{"formula": "C13H8Br2ClNO", "sg": "P-1", "xc": "ML-HSE", "estimated band gap [eV]": 3.57}
{"formula": "Ca3AsN", "sg": "Imma", "xc": "ML-HSE", "estimated band gap [eV]": 1.70}
{"formula": "CdTeS3", "sg": "P21/c", "xc": "ML-HSE", "estimated band gap [eV]": 2.57}
{"formula": "BaSrYNpO6", "sg": "Fm-3m", "xc": "ML-HSE", "estimated band gap [eV]": 3.04}
{"formula": "Cs6Hf12Sc5U3Te3", "sg": "P-1", "xc": "ML-HSE", "estimated band gap [eV]": 0.00}
{"formula": "NaYAg3La3Se8", "sg": "R-3m", "xc": "ML-HSE", "estimated band gap [eV]": 2.57}
{"formula": "AuScO4", "sg": "I41md", "xc": "ML-HSE", "estimated band gap [eV]": 2.17}
{"formula": "Fr2KRh3F12", "sg": "R-3m", "xc": "ML-HSE", "estimated band gap [eV]": 3.23}
{"formula": "Sr2HgAs2", "sg": "Cmc21", "xc": "ML-HSE06 with spin-orbit coupling", "estimated band gap [eV]": 0.54}
{"formula": "AsLiI4", "sg": "R3c", "xc": "ML-HSE", "estimated band gap [eV]": 2.46}
{"formula": "CuWF5", "sg": "C2/c", "xc": "ML-HSE", "estimated band gap [eV]": 1.17}
{"formula": "SrPt2GeGa", "sg": "P4/nmm", "xc": "ML-HSE", "estimated band gap [eV]": 0.00}
{"formula": "Na6Si2H5S4F", "sg": "P21", "xc": "an ML model of an optimally tuned hybrid", "estimated band gap [eV]": 6.16}
{"formula": "C13H12Cl2N4OPb", "sg": "P-1", "xc": "ML-HSE", "estimated band gap [eV]": 3.25}
{"formula": "Sr14Li7VCrNi7O46", "sg": "Cm", "xc": "ML-HSE", "estimated band gap [eV]": 1.70}
{"formula": "scandium fluoride", "sg": "Pnma", "xc": "ML-HSE", "estimated band gap [eV]": 9.04}
{"formula": "LiCu3AlSbO6", "sg": "C2/c", "xc": "ML-HSE", "estimated band gap [eV]": 2.55}
{"formula": "Tl2TiW3O12", "sg": "C2", "xc": "ML-HSE", "estimated band gap [eV]": 3.94}
{"formula": "CsScS2", "sg": "I-42d", "xc": "ML-HSE", "estimated band gap [eV]": 3.91}
{"formula": "Ga4O5", "sg": "Pnma", "xc": "ML-HSE", "estimated band gap [eV]": 3.60}
{"formula": "Zr2PdN", "sg": "P63/mmc", "xc": "ML-HSE", "estimated band gap [eV]": 0.00}
{"formula": "CuGaP2S6", "sg": "C2/m", "xc": "ML-HSE06 with spin-orbit coupling", "estimated band gap [eV]": 2.29}
{"formula": "LuAgSe2", "sg": "R-3m", "xc": "ML-HSE", "estimated band gap [eV]": 2.26}
{"formula": "Ba3SrCd2Bi2P2", "sg": "P2/m", "xc": "ML-evGW0", "estimated band gap [eV]": 0.80}